Estimates, from a fitted model

For each compound: ML-estimated Debye temperature [K]; ML-estimated average atomic volume [Å³]; ML-estimated bulk modulus [GPa]
LuNi0.9Co0.1Sb is 310 20 106
Eu3As2Pd9Pt3 is 220 17.5 125
AgIr4Yb is 240 16.6 220
Au0.74Pt0.26 is 180 16.3 196
B6EuRh12 is 370 12.4 229
ZrAlNb is 340 19.0 128
Mg0.7Be0.3AgAs is 260 18.4 70
PtCuSi is 290 13.5 178
Ga4Ir4Mg3 is 290 15.7 144
Sn0.84Sb0.16Au is 150 22 80
CeSiIr0.98Co0.02 is 220 20 112
DyPd2Cd is 210 18.9 106
IrTbSi3 (I4mm) is 370 16.9 139
Sc5Pt3 is 240 19.4 121
Ni1.38Pd0.3Co1.33P0.99 is 390 11.2 206
AlVLu is 310 19.2 91
CoSb2S4 is 220 22 32.1
Tl4S7Ge3 is 160 26 22.9
AlSiS3 is 320 19.8 41.6
Cu2DyGe2 is 340 16.7 102
Ni4FeGd is 350 14.0 142
Re0.33Ga0.67 is 370 16.0 153
AlNb is 450 16.8 152
ScClO is 360 17.9 42.5